Estimated by a model fitted to DFT

wurtzite ZnO, single Sr atom replacing Zn with Lu substituting for Zn as its nearest neighbour by estimated HSE06 → binding energy for all-neutral constituents 0.01 eV
InGaZnO4 [P2/m], Nb on In's site next to a vacancy of Ga, an ordered alloy by ML-estimated HSE06 → complex binding energy for total charge 0 1.74 eV
ZrSiO4 [I41/amd], complex of substitutional Ge on the Zr site and an extra N atom between lattice sites at nearest-neighbour separation by ML-HSE06 (remark: shallow levels aren't counted) → thermodynamic charge transition level (-1/-2) from the valence band 4.87 eV
HfO2 [Pca21], interstitial Mn next to interstitial O by surrogate HSE06 (remark: shallow levels aren't counted) → transition level above valence band (+3/+2) 1.69 eV
rutile TiO2, Li on Ti's site next to Mg on Ti's site by ML-HSE06 (remark: shallow levels aren't counted) → transition level above valence band (0/-1) 0.37 eV
bixbyite In2O3, C atom at an interstitial site carrying total charge +2 by ML-estimated HSE06 → activation energy for migration 1.67 eV
hafnon, HfSiO4, As_O bound to a nearest-neighbour O vacancy with charge +1 by ML-estimated r2SCAN → long-range migration barrier 2.88 eV
4H-SiC, Te substituting for C as a nearest neighbour of Mg substituting for Si by ML-estimated HSE06 → complex binding energy with E_F at the conduction band's bottom 1.15 eV
β-Ga2O3, Fe in interstitial configuration, q = 0 by surrogate HSE06 → kinetic barrier to long-range diffusion 0.23 eV
monoclinic ZrO2, H atom at an interstitial site beside an extra, interstitial C atom by ML-HSE06 → association energy for C_i(+4) + H_i(+1) → C_i–H_i(+5) -0.32 eV
α-Al2O3, complex of S occupying one O site and the Ba_Al substitutional defect at nearest-neighbour separation by ML-estimated HSE06 → defect-pair binding energy for Ba_Al(+1) + S_O(+2) → Ba_Al–S_O(+3) 3.36 eV
wurtzite AlN, Cl at an interstitial site adjacent to one H atom in an interstitial position by ML-HSE06 (remark: shallow levels aren't counted) → +2/0 thermodynamic level below the CBM 3.28 eV
rutile SnO2, Cl on O's site next to interstitial H by ML-predicted HSE06 → fixed-charge binding energy for Cl_O(+1) + H_i(+1) → Cl_O–H_i(+2) -0.26 eV
cubic Y2O3, I on O's site next to interstitial N by surrogate HSE06 (remark: shallow levels aren't counted) → -1/-2 thermodynamic level (from VBM) 3.96 eV
GaSb, Si on Ga moving with a neighbouring V_Ga in the -2 charge state, zinc-blende by surrogate r2SCAN → migration energy 1.83 eV
HfZrO4 [Pc], Be replacing a Zr atom next to N at an O site, an ordered alloy by estimated HSE06 → binding energy (positive if they attract) (Be_Zr(-2) + N_O(-1) → Be_Zr–N_O(-3)) -0.44 eV
rock-salt TiN, Br on the N site paired with a N vacancy by estimated r2SCAN → kinetic barrier to long-range diffusion 3.44 eV
diamond-cubic Ge [Fd-3m], Bi-on-Ge substitution next to one Re atom in place of a host Ge atom by ML-HSE06 → energy released by the reaction Bi_Ge(+1) + Re_Ge(0) + e⁻ → Bi_Ge–Re_Ge(0) 0.61 eV
diamond, Pd_C substitutional defect in the first coordination shell of the Si-on-C substitution by ML-HSE06 (remark: shallow levels aren't counted) → (+1/0) level measured from the valence band maximum 1.44 eV
quartz-type GeO2, As on O's site next to P on Ge's site by estimated HSE06 → association energy for As_O(+1) + P_Ge(+1) → As_O–P_Ge(+2) -0.32 eV
orthorhombic Si2N2O, K atom at an interstitial site beside Mo in place of one Si atom by ML-estimated HSE06 → binding energy of the pair in charge state +2 -0.35 eV
molybdenite (MoS2) [P63/mmc], nearest-neighbour configuration of the I-on-S substitution and the Sc-on-Mo substitution by estimated HSE06 → stabilization energy of the pair in I_S(+1) + Sc_Mo(-1) → I_S–Sc_Mo(0) 0.71 eV
diamond cubic Si [Fd-3m], interstitial H next to interstitial vanadium (V, which isn't a vacancy) by estimated HSE → complex binding energy (energy cost of separating the pair) for Hᵢ⁰ + vanadiumᵢ⁺¹ ⇌ (Hᵢ-vanadiumᵢ)⁺¹ 1.86 eV
zinc-blende InP, Cl_P + V_P complex with charge -1 by ML-r2SCAN → energy barrier for diffusion (excluding formation) 2.26 eV
zinc-blende SiGe, As on Si's site next to Bi on Si's site, an ordered alloy by ML-predicted HSE06 (remark: shallow levels aren't counted) → location of ε(+2/0) above the valence band edge 0.75 eV
wurtzite GaN, C_i defect with a single In atom replacing Ga as its nearest neighbour by ML-predicted HSE06 → binding energy (positive if they attract) (In_Ga(0) + C_i(0) → In_Ga–C_i(0)) 0.06 eV
h-BN, C on B's site next to Fe on B's site by estimated HSE06 → binding energy (positive if they attract) (C_B(+1) + Fe_B(-1) → C_B–Fe_B(0)) 1.71 eV
wurtzite BeO, complex of the S_O substitutional defect and a single Na atom replacing Be at nearest-neighbour separation by surrogate HSE06 → energy released by the reaction Na_Be(+1) + S_O(+2) → Na_Be–S_O(+3) 2.8 eV
MgO [Fm-3m], Mn_Mg-S_O complex by ML-estimated HSE06 (remark: shallow levels aren't counted) → transition level above valence band (+3/+2) 0.33 eV
litharge-type SnO, Fe atom at an interstitial site [0] by estimated r2SCAN → diffusion barrier 0.69 eV
rhombohedral LaAlO3, interstitial Ge carrying total charge +4 by surrogate r2SCAN → energy barrier for diffusion (excluding formation) 1.78 eV
beta-Si3N4, vanadium at an interstitial site next to a B-on-Si substitution by ML-estimated HSE → E_b (B_Si[−] + vanadium_i[0] ⇌ (B_Si–vanadium_i)[−], energy released on pairing) 0.59 eV